Estimated by a model fitted to DFT

compound & theory & remark & work of separation [J/m²] \\
\hline
Os (0001) on Fe2B (101) & ML-r²SCAN+rVV10 & - & 4.81 \\
P63/mmc TiSe(10-10) on P63/mmc Zn(0001) & ML-r²SCAN+rVV10 & - & 0.66 \\
Mg (0001)/NaTaO3 (120) interface & ML-r²SCAN+rVV10 & this method failed a lab check: a work of adhesion's change between two substrates & 0.9 \\
Ag (110) on V3B2 (201) & ML-r²SCAN+rVV10 & - & 2.62 \\
NiSi (001) on Pt3Ge (211) & ML-r²SCAN+rVV10 & - & 3.7 \\
Ca(111) on Mo-ended SrMoO3(001) (cubic perovskite structure) & ML-r²SCAN+rVV10 & this method has passed no lab check, and failed one on pairs that react & 2.15 \\
TbMg (100) on HoS (100) & ML-r²SCAN+rVV10 & - & 1.94 \\
cubic La (111) on Bi2Se3 (0001) & ML-r²SCAN+rVV10 & this method failed a lab check: work of separation & 2.08 \\
CoPt (001) on Sr3P2O8 (01-15) & ML-r²SCAN+rVV10 & this method failed a lab check: work of separation & 1.13 \\
P63/mmc MnBi(10-10) on F-43m NbFeSb(110) & ML-r²SCAN+rVV10 & this method failed a lab check: work of separation & 2.24 \\
Tm (0001) on MoP2 (010) & ML-r²SCAN+rVV10 & - & 3.49 \\
TaAs (101) on PtCoO2 (01-12) & ML-r²SCAN+rVV10 & - & 2.72 \\
TaB (001) on Cu2SnS3 (010) & ML-r²SCAN+rVV10 & this method failed a lab check: work of separation & 2.7 \\
YZn (100) on Cr3Si (100) & ML-r²SCAN+rVV10 & - & 3.43 \\
CdSiAs2 (101) on PtGeSe (010) & ML-r²SCAN+rVV10 & - & 0.55 \\
Pm-3n Nb3Sn(110) on Fm-3m PbSe(110) & ML-r²SCAN+rVV10 & this method failed a lab check: work of separation & 2.52 \\
Pm-3m Sc3InN(110) on P4/nmm AgLaOS(001) & ML-r²SCAN+rVV10 & this method failed a lab check: work of separation & 2.7 \\
Ag2ZnSnS4 (110) on BiCuS2 (001) & ML-r²SCAN+rVV10 & - & 0.59 \\
P63/mmc Hf(0001) on Pm-3m TbMg(110) & ML-r²SCAN+rVV10 & - & 2.48 \\
Nb2AlC (0001) on ScSi (111) & ML-r²SCAN+rVV10 & - & 3.88 \\
Fm-3m Al(100) on P-1 HfZrO4(001) [baddeleyite (001)] & ML-r²SCAN+rVV10 & this method failed a lab check: work of separation & 1.33 \\
Fd-3m LaRh2(110) on F-43m GaP(110) & ML-r²SCAN+rVV10 & this method failed a lab check: work of separation & 2.48 \\
R-3m LiPb(01-12) on P-6m2 WC(10-10) & ML-r²SCAN+rVV10 & - & 1.76 \\
I4/m Ti5Se4(110) on P-3m1 TiS2(0001) & ML-r²SCAN+rVV10 & this method failed a lab check: work of separation & 0.94 \\
YGe (001) on Al (100) & ML-r²SCAN+rVV10 & - & 1.69 \\
Ta5N6 (0001) on Cd (0001) & ML-r²SCAN+rVV10 & - & 1.91 \\
Hf (10-11) on Ni3Se2 (11-20) & ML-r²SCAN+rVV10 & - & 4.29 \\
ThNi2 (10-10) on SrCuAs (11-20) & ML-r²SCAN+rVV10 & this method failed a lab check: work of separation & 2.46 \\
Fm-3m ScS(100) on Pm-3m FeNi3(111) & ML-r²SCAN+rVV10 & - & 2.35 \\
MoC (10-11) on Ta5N6 (10-10) & ML-r²SCAN+rVV10 & - & 4.01 \\
NiSi2 (111) on Al5C3N (0001) & ML-r²SCAN+rVV10 & this method failed a lab check: work of separation & 0.99 \\
V2O5 (001) on Cu2ZnSiS4 (010) & ML-r²SCAN+rVV10 & - & 0.56 \\